Throughout this document, values are a machine-learned model's estimates of what the named functional would produce, not calculations or measurements. Some random noise has been added.

Note that the ML-r2SCAN segregation energy per dopant atom for one P atom in place of a host Si atom at the interface of amorphous Y0.8Al0.2O1.5 on Si(001) (remark: an idealized interface; a learned potential made the glass) is -0.2 eV.
When one Al atom in place of a host Si atom at the interface between Mo3Ge (A15) and Si(111) (remark: an idealized interface) is treated with ML-r2SCAN, the dopant segregation energy is about -1.5 eV.
The ML-r2SCAN prediction for the energy of segregation (dopant at the optimal interface site minus dopant in the semiconductor) of Ag at an interstitial site at the boundary between Ge(001) and a film of PdSi (remark: an idealized interface) is -2.8 eV.
Q: What is the ML-r2SCAN interface segregation energy (referenced to the dopant inside the semiconductor, negative if the best interface site attracts it) for Bi substituting for Si where amorphous Y2Zr2O7 meets Si3Ge(001) (remark: an idealized interface; a learned potential made the glass)? A: -1.0 eV.
Note on La3In on SiGe(110) with substitutional Ga on the Si site at the interface (remark: an idealized interface): interface segregation energy (lowest-energy interface site minus semiconductor bulk site) with ML-r2SCAN is -0.6 eV.
In the case of an interface between ZrGe2 (C49) and SiGe(110) containing an interstitial Hf atom (remark: an idealized interface), the best-site segregation energy (interface minus semiconductor interior) from ML-r2SCAN is about -2.5 eV.
The ML-r2SCAN number for the best-site segregation energy (interface minus semiconductor interior) of NiSi (MnP type) on Ge(001) with interstitial Pd at the interface (remark: an idealized interface) is -1.9 eV.
When Mg at a site normally held by Si at an interface site in the PtSn2 (relaxed from COD 1539835)/Si(001) stack (remark: an idealized interface) is treated with ML-r2SCAN, the segregation energy per dopant atom is -3.3 eV.
Checked the ML-r2SCAN segregation energy per dopant atom for an interstitial Ta atom in the interfacial region of RhGa (relaxed from COD 1540930)/Si(001) (remark: an idealized interface) and got -1.78 eV.
The ML-r2SCAN solute segregation energy (energy with the dopant at its preferred interface site less that with it in the semiconductor) for one C atom in an interstitial position at an interface site in the ZrNi3/Si(001) stack (remark: an idealized interface) is -2.1 eV.
Q: What is the ML-r2SCAN dopant segregation energy for an extra Cu atom between lattice sites at an interface site in the HfAl3/Ge(110) stack (remark: an idealized interface)? A: -1.8 eV.
Question: For Nb at an interstitial site at the interface of NbGe2 (CrSi2 type) on Si(001) (remark: an idealized interface), what is the segregation energy per dopant atom in ML-r2SCAN? Answer: -2.3 eV.
For an interstitial vanadium atom at the interface that Ge(001) forms with Pd (remark: an idealized interface), the ML-r2SCAN bulk-to-interface transfer energy (dopant energy at the best interface site minus that in the semiconductor) is about -2.3 eV.
ML-r2SCAN segregation energy per dopant atom for the Ga-on-Si substitution placed at the amorphous Ba0.8La0.2O1.1-on-Si(001) interface (remark: an idealized interface; a learned potential made the glass): about -0.2 eV.
The ML-r2SCAN number for the interface segregation energy (lowest-energy interface site minus semiconductor bulk site) of Ga occupying one Si site at the interface of Si(001) with an overlayer of ZrMo2 (remark: an idealized interface) is -1.62 eV.
We report the ML-r2SCAN segregation energy for one Sb atom in place of a host Ge atom at the boundary between Ge(111) and a film of Ag (fcc) (remark: an idealized interface) as -1.4 eV.
Turning to a single C interstitial at the interface of Ti (hcp) on Ge(110) (remark: an idealized interface), the ML-r2SCAN segregation energy (negative when the best interface site is more stable than a site inside the semiconductor) amounts to -5.00 eV.
